This document contains no calculations or measurements, only machine-learned estimates of what each named method would give. Some random noise has been added.

Checked the ML-predicted HSE06 binding energy (positive if they attract) (between neutral defects) for the complex formed by substitutional Br on the Se site and Mo in an interstitial position in zincblende ZnSe (F-43m, No. 216) and got about -0.7 eV.
The value we adopt for the ML-predicted HSE06 binding energy (positive if they attract) (between neutral defects) of the S_O-Bi_Y complex in C-type Y2O3 is about 0.1 eV.
Q: What is the ML-predicted HSE06 binding energy (positive if they attract) (between neutral defects) for interstitial Ag next to interstitial Al in theta-Al2O3 (C2/m)? A: -0.9 eV.
We report the ML-predicted HSE06 binding energy (positive if they attract) (between neutral defects) for Ti at an interstitial site adjacent to Ti at an interstitial site in cubic Sc₂O₃ (Ia3̄, cubic) as about 0.0 eV.
Using ML-predicted HSE06, we find that the complex binding energy for neutral pair from neutral constituents (positive = bound) for the Hf–Al complex (Hf_Ga–Al_i) in gallium(III) phosphide is 0.78 eV.
Using ML-predicted HSE06, we find that the E_bind for neutral defects (positive means attraction) for a nickel–zirconium defect pair (Niᵢ–Zrᵢ) in hafnium dioxide (HfO₂) (Pca2₁) is about 0.37 eV.
Applied to the Se-on-Mo substitution and one B atom adsorbed on the sheet in adjacent positions in the ML MoTe2 lattice, ML-predicted HSE06 gives the pair binding strength (energy by which the neutral pair lies below its separate neutral constituents) as 0.7 eV.
If ML-predicted HSE06 is used for C at the Te position adjacent to the Cl interstitial in zinc telluride ZnTe, the resulting pairing energy (> 0 is attractive) for neutral defects is 1.8 eV.
When the P_Hf–Hfᵢ center in monoclinic HfO₂ (P2₁/c, no. 14) is treated with ML-predicted HSE06, the complex binding energy for neutral defects (> 0 is attractive) is 4.67 eV.
For a beryllium dopant on a germanium site adjacent to a germanium monovacancy (BeGe–VGe) in rutile GeO$_{2}$ (#136), the ML-predicted HSE06 pair binding energy (neutral pair from neutral constituents, energy cost of separating the pair) is -0.5 eV.
For a Ti_Al-Mn_Al pair in alpha-Al2O3 (R-3c, rhombohedral), the binding energy (positive if they attract) (between neutral defects) at the ML-predicted HSE06 level of theory is about 1.5 eV.
If ML-predicted HSE06 is used for Bi on O's site next to interstitial B in HfO2 (Pca21), the resulting pair binding energy for neutral defects (positive = bound) is 3.05 eV.
What does ML-predicted HSE06 give for the binding energy (positive if they attract) (between neutral defects) of the (Si_N–Ni_i) defect complex in h-BN (No. 194)? 4.4 eV.
[ML-predicted HSE06] The binding energy (separated minus paired, all defects neutral) for Ru substituting for Te paired with C at a site normally held by Mo at nearest-neighbour distance in ML MoTe2 is about 2.6 eV.
Entry for Bi on O's site next to interstitial Cu in bixbyite In2O3 (Ia-3): ML-predicted HSE06 pair binding energy (positive if bound) for neutral defects = about 1.8 eV.
The table lists the ML-predicted HSE06 complex binding energy for neutral defects (energy cost of separating the pair) for an interstitial Pt atom complexed with an interstitial Cl atom in baddeleyite (ZrO2) as 3.8 eV.
